Estimates, from a fitted model

For each compound: ML-estimated band gap E_g [eV]; ML-estimated Young's modulus [gigapascals]; ML-estimated bulk modulus [GPa]
Al$_{0.93}$Y$_{0.07}$N (aluminum yttrium nitride) (P6$_3$mc) = 5.3 270 189
Sb0.27Bi0.73SeI = 1.4 28 23.0
BiOBr$_{0.2}$I$_{0.8}$ = 1.7 50 38.9
Fe2W5O13 = 1.0 210 206
Mg$_3$Se$_2$O$_9$ = 5.4 110 74
AgRbS$_3$Sn = 2.2 29 23.0
Ba$_2$MnGa$_2$O$_7$ (barium manganese gallium oxide) (P$\bar{4}$2$_1$m) = 2.7 100 93
SrCu2Si0.95Sn0.05Se4 = 2.3 59 54
La$_4$Si$_3$S$_6$O$_6$ = 4.2 100 75
Yb$_2$Si$_6$Tl$_6$Hg$_9$S$_{27}$ = 2.3 39 35.0
I$_{0.05}$P$_{0.95}$AuClF$_3$ (Pnma) = 3.8 14 12.5
Zn0.2Mn0.8Ga2Se4 = 2.5 55 44.2
Ba$_4$Sb$_3$Se$_8$Cl = 1.5 43 31.6
MnSi$_{0.3}$Ge$_{0.7}$O$_3$ = 4.0 130 117
SrZnSeO = 3.1 78 65
CaFeAs2S7 = 1.6 42 29.3
TlH (thallium hydride) = 2.1 20 19.0
PrSc$_{0.75}$In$_{0.25}$O$_3$ (praseodymium scandium indium oxide) = 4.8 200 164
CeAg1.6Tl0.4P2S7 = 2.0 42 35.3
CsPb$_{0.46}$Sn$_{0.54}$I$_3$ (cesium lead tin iodide) (Pnma) = 1.3 19 14.2
MoTeNi2O7 = 2.9 100 70
Sr$_3$B$_2$N$_4$ = 3.5 78 72
Ca$_6$ScTa$_5$S$_5$N$_{10}$ = 1.9 160 109
LaRuSbO$_6$ = 1.1 140 132
Cu$_{0.55}$Ge$_{0.24}$Ga$_{0.76}$S$_2$ = 2.3 77 59
Ba$_{0.1}$Sr$_{0.9}$TiO$_3$ (barium strontium titanium oxide) = 3.3 260 165
GeMg$_2$S$_4$ = 3.2 77 56
SnSb2O6 = 2.8 150 115
GaSbTeSe$_2$ = 1.2 36 26.8
Sr$_{0.9}$Cu$_{0.1}$MnGe$_2$O$_6$ = 3.2 110 97
SbLiSe (P2$_1$/c) = 1.0 43 33.5
SrPbNiTi$_3$O$_9$ = 2.6 220 156